Values estimated by a neural network for materials that may not exist (not calculations):

Q: What does ML-r²SCAN+rVV10 give for amorphous B₅₁N₄₁C₅H₃ (2.951 g/cc) (remark: a learned potential made the glass)?
A: The ΔE_form is -0.70 eV/atom.

Task: estimate the ML-r²SCAN+rVV10 result for amorphous Si₀.₉₄Al₀.₀₆O₁.₃₁₃N₀.₄₃₈ (remark: a learned potential made the glass).
Answer: ΔE_form -2.40 eV/atom

Task: estimate the ML-r²SCAN+rVV10 result for amorphous 76In₂O₃–9P₂O₅–9Y₂O₃–6Al₂O₃ (mol%) (remark: a learned potential made the glass).
Answer: ΔE_form -2.15 eV/atom

Q: What does ML-r²SCAN+rVV10 give for amorphous La₂₈As₉S₃₃Se₃₀ (remark: a learned potential made the glass)?
A: The ΔE_form is -1.43 eV/atom.

Task: estimate the ML-r²SCAN+rVV10 result for amorphous Si73W27 oxynitride with 45% N (remark: a learned potential made the glass).
Answer: ΔE_form -1.85 eV/atom

Task: estimate the ML-r²SCAN+rVV10 result for amorphous Ti36In8Te19S37 (remark: a learned potential made the glass).
Answer: ΔE_form -0.92 eV/atom

Task: estimate the ML-r²SCAN+rVV10 result for amorphous Si₀.₈₄Hf₀.₁₆O₁.₇₆₉N₀.₁₅₄ (remark: a learned potential made the glass).
Answer: ΔE_form -2.88 eV/atom

Q: What does ML-r²SCAN+rVV10 give for amorphous 60HfO₂–34.7TiO₂–5.3Ta₂O₅ (mol%) (remark: a learned potential made the glass)?
A: The ΔE_form is -3.52 eV/atom.

Q: What does ML-r²SCAN+rVV10 give for amorphous Si₄₆P₃₀N₂₄ (2.588 g/cc) (remark: a learned potential made the glass)?
A: The ΔE_form is -0.31 eV/atom.

Task: estimate the ML-r²SCAN+rVV10 result for amorphous 41La₂O₃–33Ta₂O₅–26Nb₂O₅ (mol%) (remark: a learned potential made the glass).
Answer: ΔE_form -3.33 eV/atom

Task: estimate the ML-r²SCAN+rVV10 result for amorphous Si81Co13Ga6 oxide (remark: a learned potential made the glass).
Answer: ΔE_form -2.82 eV/atom

Q: What does ML-r²SCAN+rVV10 give for amorphous 80.2SiO₂–10.8Lu₂O₃–9B₂O₃ (mol%) (remark: a learned potential made the glass)?
A: The ΔE_form is -3.03 eV/atom.

Q: What does ML-r²SCAN+rVV10 give for amorphous Ge₁₀S₆₂Te₂₈ (remark: a learned potential made the glass)?
A: The ΔE_form is 0.02 eV/atom.

Q: What does ML-r²SCAN+rVV10 give for amorphous Zn44Al41Si9P6 oxide (remark: a learned potential made the glass)?
A: The ΔE_form is -2.53 eV/atom.

Task: estimate the ML-r²SCAN+rVV10 result for amorphous Si₀.₈₄Zr₀.₁₆O₀.₅₈N₀.₉₄₇ (remark: a learned potential made the glass).
Answer: ΔE_form -1.81 eV/atom

Q: What does ML-r²SCAN+rVV10 give for amorphous 62.6Ta₂O₅–22.8GeO₂–14.6TeO₂ (mol%) (remark: a learned potential made the glass)?
A: The ΔE_form is -2.71 eV/atom.

Task: estimate the ML-r²SCAN+rVV10 result for amorphous Te₁₃Si₃Se₈₄ (remark: a learned potential made the glass).
Answer: ΔE_form 0.06 eV/atom

Task: estimate the ML-r²SCAN+rVV10 result for amorphous 48.1GeO₂–16.9Ta₂O₅–13Nb₂O₅–22.1SiO₂ (mol%) (remark: a learned potential made the glass).
Answer: ΔE_form -2.51 eV/atom

Task: estimate the ML-r²SCAN+rVV10 result for amorphous Si₀.₆Mg₀.₂₉B₀.₁₁O₀.₅₉₉N₀.₇₀₄ (remark: a learned potential made the glass).
Answer: ΔE_form -1.89 eV/atom

Task: estimate the ML-r²SCAN+rVV10 result for amorphous 72.4P₂O₅–27.6HfO₂ (mol%) (remark: a learned potential made the glass).
Answer: ΔE_form -2.50 eV/atom

Q: What does ML-r²SCAN give for Ti₅₉Ni₂₄Cr₁₇ glass (remark: a learned potential made the glass)?
A: The ΔE_form is 0.00 eV/atom.

Q: What does ML-r²SCAN+rVV10 give for amorphous Ga₂₇Se₆₂Te₁₁ (remark: a learned potential made the glass)?
A: The ΔE_form is -0.35 eV/atom.

Q: What does ML-r²SCAN+rVV10 give for amorphous Ge₄₁Si₅Hf₅₄ (remark: a learned potential made the glass)?
A: The ΔE_form is -0.49 eV/atom.

Q: What does ML-r²SCAN+rVV10 give for amorphous 59.5Ta₂O₅–20.7Y₂O₃–19.8TeO₂ (mol%) (remark: a learned potential made the glass)?
A: The ΔE_form is -3.03 eV/atom.